Estimated by a model fitted to DFT

formula  theory  remark  work of separation W_sep [J/m2]
Pm-3m SrTiO3(110) on Fm-3m Rb2S(110)  surrogate r²SCAN+rVV10  -  0.78
interface between Pd(001) and α-silicon nitride-type Si3N4(0001)  surrogate r²SCAN+rVV10  this method failed its lab check  2.14
Pmmn RuB2(001)/Imm2 Cu2SnTe3(010) junction  surrogate r²SCAN+rVV10  -  1.88
I41/amd YSi2(103)/Pm-3m HoMg(100) junction  surrogate r²SCAN+rVV10  -  2.48
I4/mcm Co2B(110)/I4/mmm Li2CN2(101) junction  surrogate r²SCAN+rVV10  this method failed a lab check: work of separation  1.02
R-3m RbYS2(0001) on Fm-3m CrN(100)  surrogate r²SCAN+rVV10  -  0.33
Pnma TiSi(110) on Pnma Ca2Sn(100)  surrogate r²SCAN+rVV10  this method failed a lab check: work of separation  1.47
Fm-3m VN(100)/Cmcm LaRh(111) junction  surrogate r²SCAN+rVV10  -  1.92